Surrogate-model predictions

Compound & System & Method & Result \\
\hline
monoclinic HfO2 & Li_i defect in the first coordination shell of the B_Hf substitutional defect & ML-HSE06 & binding energy (positive if they attract) (B_Hf(-2) + Li_i(+1) → B_Hf–Li_i(-1)) 1.9 eV \\
α-quartz SiO2 & substitutional Ca on the Si sublattice next to a Cu atom at an interstitial site & ML-predicted HSE06 & energy released by the reaction Ca_Si(0) + Cu_i(+1) → Ca_Si–Cu_i(+1) 2.85 eV \\